Approximate values from a learned model (not calculations)

Crystal & Symmetry & Case & Functional & Remark & Result \\
\hline
a-Sn27Ga7.6O65.4 & - & - & ML-r2SCAN meta-GGA & a learned potential made the glass & static relative permittivity 14.1 \\
trigonal lanthanum bismuth oxide (La7BiO12) & P3m1 & interstitial Mg & an ML model of the study of a defect (r²SCAN, against HSE06's band edges) & further charges may be stable & E_form (mid-gap Fermi level, growth conditions favoring the defect) 2.54 eV \\